Within ML-PBE0, Ca4SnTi3Si4O20 (P-1) is found to have a static dielectric constant κ of 24.3.
Within ML-r2SCAN meta-GGA, CsMoSbO6 (Ima2) is found to have a static dielectric constant κ of 17.3.